orthorhombic Rb₃K₃H₂S₂ (space group P2₁2₁2₁) by ML-DFT (r2SCAN) → predicted band gap Eg 3.34 eV
Sr2Ag2Al (space group Amm2) by ML-DFT (r2SCAN) → predicted band gap Eg 0.00 eV
orthorhombic Tc₇GaZn₅Mn₄Sm₇ (space group Pmma) by ML-DFT (r2SCAN) (remark: 4f levels left out) → predicted band gap Eg 0.00 eV
cubic Bi₂Ca₂O₇ (space group Fd-3m) by ML-DFT (r2SCAN) → predicted band gap Eg 0.20 eV
orthorhombic C₂H₃N₅O₂ (space group P2₁2₁2₁) by ML-r2SCAN+rVV10 → predicted band gap Eg 3.62 eV
tetragonal Al₄CdGd₅ (space group P4/mmm) by ML-DFT (r2SCAN) → predicted band gap Eg 0.00 eV
triclinic Na₃GaP₂O₈ (space group P-1) by ML-DFT (r2SCAN) → predicted band gap Eg 5.06 eV
orthorhombic Rh₃PdNb₆Ta₄ (space group Pmm2) by ML-DFT (r2SCAN) → predicted band gap Eg 0.00 eV
rhombohedral Ca₃SF₃ (space group R-3) by ML-DFT (r2SCAN) → predicted band gap Eg 1.20 eV
orthorhombic Zr₂I₃F (space group Pmn2₁) by ML-DFT (r2SCAN) → predicted band gap Eg 0.48 eV
hexagonal Ga₃InPu₂ (space group P6₃/mmc) by ML-DFT (r2SCAN) → predicted band gap Eg 0.00 eV
monoclinic V₂Ti₃N₄ (space group C2/m) by ML-DFT (r2SCAN) → predicted band gap Eg 0.00 eV
monoclinic HfBi₂Ag₂S₆ (space group C2/m) by ML-r2SCAN+rVV10 → predicted band gap Eg 1.28 eV
hexagonal Hf₅Ca₁₀Si₃Ge₉ (space group P6₃/mcm) by ML-DFT (r2SCAN) → predicted band gap Eg 0.00 eV
orthorhombic Rh₄La₃SrO₁₄ (space group Pmma) by ML-DFT (r2SCAN) → predicted band gap Eg 0.00 eV
triclinic Au₂AgFe₃CdNa₄O₉ (space group P-1) by ML-r2SCAN+rVV10 → predicted band gap Eg 1.24 eV
rhombohedral Ir₅Al₆Er₂Ba₃ (space group R3) by ML-DFT (r2SCAN) (remark: 4f levels left out) → predicted band gap Eg 0.00 eV
LaHfCo2B2 (space group P-4m2) by ML-DFT (r2SCAN) → predicted band gap Eg 0.00 eV
triclinic GaPd₃Mg₂ (space group P-1) by ML-DFT (r2SCAN) → predicted band gap Eg 0.00 eV
rhombohedral ZnAl₄Ca₂Sb₄P₂O₂₀ (space group R32) by ML-r2SCANh → predicted band gap Eg 4.38 eV
KNaZrBr6 (space group P-31c) by ML-r2SCAN+rVV10 → predicted band gap Eg 3.33 eV
cubic Rh₂InS₄ (space group Fd-3m) by ML-r2SCAN+rVV10 → predicted band gap Eg 0.00 eV
YHfZn4 (space group Pmmm) by ML-DFT (r2SCAN) → predicted band gap Eg 0.00 eV
Ac9Sn2W9 (space group Cm) by ML-DFT (r2SCAN) → predicted band gap Eg 0.00 eV